Surrogate-model predictions

Task: estimate the ML-estimated r2SCAN result for interstitial W atoms with charge +1 in HfO2 (P21/c) (monoclinic).
Answer: migration barrier 3 eV

Q: What does ML-predicted r2SCAN give for the +3 state of interstitial Mn atoms in MgO (rock-salt)?
A: The migration barrier is 1 eV.

Task: estimate the surrogate HSE06 result for interstitial Sb with charge +1 in ZrO2 (P21/c) (monoclinic).
Answer: kinetic barrier to long-range diffusion 2.14 eV

Task: estimate the ML-HSE06 result for Pd in interstitial configuration in charge state 0 in SnO (P4/nmm) (tetragonal).
Answer: migration enthalpy 0.65 eV

Task: estimate the ML-predicted HSE06 result for the +2 state of As_C + V_C complex in C (diamond-cubic).
Answer: rate-limiting migration barrier 8.47 eV

Task: estimate the ML-estimated HSE06 result for vanadium interstitial migration in GaSb (gallium antimonide) (q = +2).
Answer: migration barrier 1.27 eV

Task: estimate the ML-r2SCAN result for As interstitial in the +3 charge state in SiO2 (P3221) (α-quartz).
Answer: migration barrier 0.75 eV

Task: estimate the ML-estimated HSE06 result for Si migration by the interstitial mechanism in Al2O3 (R-3c) (corundum, charge +2).
Answer: activation energy for migration 2.68 eV

Q: What does ML-r2SCAN give for the +2 state of mobile interstitial Mn in Hf0.5Zr0.5O2 in hafnia's polar orthorhombic form, with Hf and Zr in alternate (001) planes?
A: The migration barrier is 2.36 eV.

Q: What does ML-predicted HSE06 give for Br on O moving with a neighbouring V_O in charge state -1 in BeO (P63mc) (wurtzite)?
A: The kinetic barrier to long-range diffusion is 5.69 eV.

Q: What does surrogate HSE06 give for mobile interstitial Co carrying total charge +3 in GeO2 (P42/mnm) (rutile)?
A: The migration barrier is 1.99 eV.

Q: What does ML-estimated r2SCAN give for Ru_Zr–V_Zr pair in rock-salt ZrN?
A: The kinetic barrier to long-range diffusion is 3.74 eV.

Task: estimate the ML-estimated r2SCAN result for migration of interstitial Nb in Y2O3 (Ia-3) (bixbyite, charge +5).
Answer: rate-limiting migration barrier 2.04 eV

Q: What does estimated HSE06 give for migration of interstitial Ca in MoS2 (P63/mmc) (bulk 2H, charge +2)?
A: The activation energy for migration is 1.32 eV.

Q: What does ML-r2SCAN give for the Cr_Cu-V_Cu pair in Cu (fcc)?
A: The migration barrier is 0.76 eV.

Q: What does surrogate r2SCAN give for substitutional Ta on the La sublattice diffusing with a La vacancy in the -3 charge state in hexagonal La2O3?
A: The migration barrier is 1.92 eV.

Task: estimate the ML-predicted r2SCAN result for the Al_Si-V_Si pair in CoSi2 (fluorite-type).
Answer: migration barrier 1.96 eV